Calculated results with some random noise added

approximate HSE06 gives interstitially diffusing As carrying total charge -1 in GeO2 [P3121] (α-quartz) a diffusion barrier (at least along [0 0 1]) of 1.53 eV.
approximate r2SCAN predicts that N migration by the vacancy mechanism in SiC [P63mc] (4H, on Si's site, paired with a vacancy of Si, charge -2, unpaired electrons: 1) has an activation energy for migration (within the (0 0 1) plane) of 5.58 eV.